1. Hg$_3$BeS$_4$ (mercury beryllium sulfide) [P3$_1$]: ML-r²SCAN+rVV10 shifted to the HSE06 gap refractive-index anisotropy at 589 nm 0.118
2. MoOs$_2$P$_{12}$ (molybdenum osmium phosphide) [Pbcn]: ML-r²SCAN shifted to the HSE06 gap refractive-index anisotropy at 589 nm 0.31
3. CsGaP$_2$SeS$_6$ [C2]: ML-r²SCAN+rVV10 shifted to the HSE06 gap refractive-index anisotropy at 589 nm 0.220
4. Fr$_2$LiAlAs$_2$ (francium lithium aluminum arsenide) [Ibam]: ML-r²SCAN+rVV10 shifted to the HSE06 gap refractive-index anisotropy at 589 nm 0.216
5. Na$_2$Sn$_2$SbAs [P3m1]: ML-r²SCAN+rVV10 shifted to the HSE06 gap refractive-index anisotropy at 589 nm 0.86
6. KLi(IO$_3$)$_2$ [Pm]: ML-r²SCAN shifted to the HSE06 gap refractive-index anisotropy at 589 nm 0.152
7. Si$_4$H$_4$CuCl$_4$O$_6$ [P$\bar{1}$]: ML-r²SCAN+rVV10 shifted to the HSE06 gap refractive-index anisotropy at 589 nm 0.072
8. Sm$_2$In$_4$O$_9$ (samarium indium oxide) [P$\bar{1}$]: ML-r²SCAN shifted to the HSE06 gap refractive-index anisotropy at 589 nm 0.028
9. Ra$_2$Pa$_2$O$_7$ (radium protactinium oxide) [Imma]: ML-r²SCAN shifted to the HSE06 gap refractive-index anisotropy at 589 nm 0.027
10. HoAlGe$_2$O$_7$ [R3]: ML-r²SCAN shifted to the HSE06 gap refractive-index anisotropy at 589 nm 0.032
11. Ag2CeRb2O4 [C2/m]: ML-r²SCAN+rVV10 shifted to the HSE06 gap refractive-index anisotropy at 589 nm 0.26
12. RbRaTaO$_4$ (rubidium radium tantalum oxide) [I4mm]: ML-r²SCAN shifted to the HSE06 gap refractive-index anisotropy at 589 nm 0.050
13. Ra$_2$BiI (radium bismuth iodide) [R$\bar{3}$m]: ML-r²SCAN shifted to the HSE06 gap + spin-orbit coupling refractive-index anisotropy at 589 nm 0.138
14. Ca$_4$ZnO$_5$ (calcium zinc oxide) [C2/m]: ML-r²SCAN shifted to the HSE06 gap refractive-index anisotropy at 589 nm 0.0059
15. SnAtCl [P3m1]: ML-r²SCAN shifted to the HSE06 gap + spin-orbit coupling refractive-index anisotropy at 589 nm 0.38
16. Bi$_3$MoO$_3$F$_3$ [R3]: ML-r²SCAN shifted to the HSE06 gap refractive-index anisotropy at 589 nm 0.32